Machine-learning estimates, not calculations

compound & space group & system & theory & remark & result \\
\hline
m-HfO$_2$ & - & B$_{\mathrm{Hf}}$-Ti$_{\mathrm{Hf}}$ associate & ML-predicted HSE06 & shallow levels aren't counted & transition level below conduction band (+1/0) 4.95 eV \\
hexagonal La2O3 & P-3m1 & Sb on La's site next to a vacancy of O & ML-estimated HSE06 & - & binding energy (positive if they attract) (Sb_La(0) + v_O(+2) → Sb_La–v_O(+2)) 0.6 eV \\
zinc-blende Si$_{0.5}$Ge$_{0.5}$ & - & Sb$_{\mathrm{Si}}$-H$_{\mathrm{i}}$ associate, atomically ordered alloy & ML-HSE06 & shallow levels aren't counted & transition level above valence band (+2/0) 0.06 eV \\
monoclinic Ga$_2$O$_3$ & - & Be$_{\mathrm{Ga}}$-C$_{\mathrm{Ga}}$ associate & ML-predicted HSE06 & - & binding energy (positive if they attract) (Fermi level at the conduction band's bottom) 0.62 eV \\
alpha-quartz SiO$_2$ & P3$_2$21 & F$_{\mathrm{i}}$-Li$_{\mathrm{i}}$ associate & surrogate HSE06 & - & binding energy (positive if they attract) (Fermi level at the valence band's top) -0.67 eV \\
c-In$_2$O$_3$ & - & Ag$_{\mathrm{In}}$-Al$_{\mathrm{In}}$ associate & surrogate HSE06 & - & binding energy (positive if they attract) (Ag_In(+1) + Al_In(0) → Ag_In–Al_In(+1)) 0.38 eV \\
α-Al2O3 & R-3c & Si on Al's site next to interstitial Co & surrogate HSE06 & - & binding energy (positive if they attract) (Fermi level at the conduction band's bottom) 1.57 eV \\
tetragonal SrTiO$_3$ & I4/mcm & aluminum diffusing interstitially, +3 charge state & estimated r²SCAN & - & migration barrier 0.82 eV \\
HfZrO4 & Pc & Li on Zr's site next to S on O's site, an ordered alloy & ML-HSE06 & - & binding energy (positive if they attract) (Li_Zr(-3) + S_O(+2) → Li_Zr–S_O(-1)) 2.58 eV \\
diamond-cubic C & Fd$\bar{3}$m & silicon diffusing interstitially, +2 charge state & surrogate HSE06 & - & migration barrier 2.73 eV \\
α-quartz GeO$_2$ & P3$_1$21 & antimony diffusing interstitially, +1 charge state & estimated HSE06 & - & migration barrier 0.92 eV \\
4H-SiC & - & F$_{\mathrm{C}}$-In$_{\mathrm{C}}$ associate & estimated HSE06 & shallow levels aren't counted & transition level above valence band (+1/0) 1.51 eV \\
zinc-blende InP & - & Cl$_{\mathrm{P}}$-Sr$_{\mathrm{In}}$ associate & ML-HSE06 & - & binding energy (positive if they attract) (Fermi level at the conduction band's bottom) 0.77 eV \\
α-GaN & - & P$_{\mathrm{N}}$-K$_{\mathrm{i}}$ associate & surrogate HSE06 & - & binding energy (positive if they attract) (P_N(0) + K_i(+1) → P_N–K_i(+1)) 0.18 eV \\
zinc-blende GaAs & - & C$_{\mathrm{As}}$-Cl$_{\mathrm{As}}$ associate & ML-predicted HSE06 & shallow levels aren't counted & transition level above valence band (+1/0) 1.18 eV \\
baddeleyite (ZrO$_2$) & - & Be$_{\mathrm{i}}$-Cr$_{\mathrm{i}}$ associate & ML-estimated HSE06 & shallow levels aren't counted & transition level above valence band (+4/+3) 2.45 eV \\